Output of a DFT surrogate for materials that may not exist (not simulated directly)

Calculations on the β-Al1.5In0.25Ga0.25O3/β-AlxIn1−xGaO3 (x = 0.5) heterojunction grown on β-Al1.5Ga0.5O3(−201) with an ML model of a dielectric-dependent hybrid + spin-orbit coupling (remark: this method failed a lab check) yield a barrier height for holes going from β-Al1.5In0.25Ga0.25O3 to β-Al0.5In0.5GaO3 of -0.61 eV.
With ML-r²SCAN, we obtain for the Sc10Ge3Si3 (0001) surface (P-62m) a surface formation energy of 1.40 J/m².
With ML-r²SCAN, we obtain for KNa2POS3 (Cm) a static relative permittivity of 6.9.
Calculations on Ba2ZnMo4(P2O7)4 (P1) with ML-r2SCAN+U yield an average electron effective mass of 6.4 m_e.
With ML-r²SCAN, we obtain for Nb4CuC2S (P-6m2) a ΔEf of -0.65 eV atom⁻¹.
Calculations on the ZFO (001) surface (Pnma) with ML-r²SCAN yield a valence band maximum below the vacuum level of 5.81 eV.
With ML-r²SCAN, we obtain for Nb14TcCu (P6222) a Drude plasma energy ħΩ_p of 4.46 eV.
Calculations on Co2Si on CdSe(000-1) with ML-r²SCAN yield an energy per unit interface area of 1.46 J/m².
Calculations on glassy (SiO2)0.663(La2O3)0.227(TiO2)0.11 with ML-r²SCAN (remark: a learned potential made the glass) yield an E_form of -3.27 eV atom⁻¹.
With an ML model of a dielectric-dependent hybrid + spin-orbit coupling, we obtain for the KNbO3/LaxY1−xScO3 (x = 0.5) heterojunction grown on La0.5Bi0.5In0.5Lu0.5O3(001) (remark: this method failed a lab check) a barrier height for electrons going from KNbO3 to La0.5Y0.5ScO3 of 3.08 eV.
Calculations on Y2Nb3Ga4Au3 (P4/mmm) with ML-r²SCAN yield a Drude plasma energy ħΩ_p of 3.19 eV.
With ML-r²SCAN, we obtain for Ca3TiAl3Ge23N37 (C2/m) an estimated band gap Eg of 2.13 eV.
Calculations on amorphous Sn47Ge42Mg11 oxide with ML-r2SCAN+rVV10 (remark: a learned potential made the glass) yield a density ρ of 5.37 g/cm3.
With ML-r²SCAN, we obtain for the Mg3HfPd4 (201) surface (P4/mmm) a WF of 3.94 eV.
Calculations on CsK2Co3Se4S2O24 (P-1) with ML-HSE yield an electronic contribution to the dielectric constant of 2.77.
Calculations on the ruthenium mononitride (10-14) surface (P-6m2) with ML-GGA-PBEsol yield a surface formation energy of 2.14 J/m².
With an ML model of a learned potential, we obtain for glassy Si8As38Sb18Te36 (at.%) a density ρ of 5.27 g/cm3.
With ML-r²SCAN, we obtain for Ba3CaAl4Si4Te2 (Pna21) a ΔEf of -0.74 eV atom⁻¹.
With ML-r²SCAN, we obtain for glassy AlO1.091N0.273 (remark: a learned potential made the glass) an E_form of -2.68 eV atom⁻¹.
Calculations on interstitial H in Na2Pb3S4 (C2/m) (in the growth that favours it most) with ML-r2SCAN with HSE06 band edges (remark: further charges may be stable) yield a formation energy for EF in the middle of the band gap of 1.10 eV.
Calculations on TlBiHf2(BO3)4 (P21/c) with ML-r²SCAN (remark: without LO-TO splitting) yield a highest phonon wavenumber at q = 0 (without LO–TO splitting) of 1400 cm-1.
Calculations on the Ba5Pd6 (111) surface (Cmmm) with ML-r²SCAN yield a WF of 2.26 eV.
With ML-HSE, we obtain for CaZr3O7 (Cc) a static relative permittivity of 24.6.
Calculations on the (001) surface of HfZr5Zn4 (P4mm) with ML-r²SCAN yield a WF of 4.09 eV.